Values estimated by a neural network for possibly hypothetical materials (not calculations).

When Pd and Be on each other's sites in BePdSe2 (P42/mmc) (charge: 0) is calculated with ML-r2SCAN+rVV10, the defect formation energy E_form of a closely spaced antisite pair is 1.24 eV.

We ran ML-r2SCAN+rVV10 with HSE06 band edges on Li_Mg in AgMg2InSe4 (I-42m, #121) (remark: further charges may be stable) and found that its charge-state transition level (0/-) referenced to the VBM is 0.46 eV.

When LaAl0.25In0.75O3/Ba0.5Sr0.5Hf0.25Ti0.75O3 on SrTiO3(001) is calculated with an ML model of a dielectric-dependent hybrid with spin–orbit coupling (remark: this method failed a lab check), the conduction band step from the first layer to the second layer is -2.07 eV.

When Ca2In14Sn3BiSb (Pnma, #62) is calculated with ML-r2SCAN+rVV10, the predicted E_gap is 0.00 eV.

When Ag3Au2Al (Cmmm, #65) is calculated with ML-DFT (r2SCAN), the formation enthalpy is -0.11 eV atom⁻¹.

When glassy (La2O3)0.91(Al2O3)0.09 is calculated with ML-DFT (r2SCAN) (remark: a learned potential made the glass), the static dielectric constant is 25.6.

We ran ML-DFT (r2SCAN) on CaAlAs (Cmcm) and found that its compression modulus is 57 GPa.

When C2H8CdN4O8Re2S2 (P-1, #2) is calculated with ML-r2SCAN+rVV10, the effective mass of electrons is 13.2 m₀.

We ran ML-hybrid DFT (HSE06) on HfTi3V8O14 (I41md, #109) and found that its optical permittivity ε_opt is 7.75.

When Pd5Co3 (Pbam) is calculated with ML-DFT (r2SCAN), the formation enthalpy is -0.01 eV atom⁻¹.

We ran ML-DFT (r2SCAN) on the (001) facet of Sb31CrO32S16 (Cmm2, #35) and found that its γ_surf is 0.31 J/m².

We ran ML-DFT (r2SCAN) on PrYPt10Au12 (Immm) and found that its plasma frequency is 3.91 eV.

We ran ML-r2SCAN+rVV10 on Sr2Pt2Zn (R-3m, #166) and found that its plasma frequency is 4.21 eV.

When Cu(111) on TiO2(101) (rutile structure) is calculated with ML-r2SCAN+rVV10 with HSE06 band edges, the φBn is 0.42 eV.

We ran ML-DFT (r2SCAN) on ordered InSe0.5S0.5 (P3m1, #156) and found that its compression modulus is 19.1 GPa.

We ran ML-r2SCAN+rVV10 on ML Bi2Te3/ZrSiS and found that its unrelaxed W_sep is 0.31 J/m².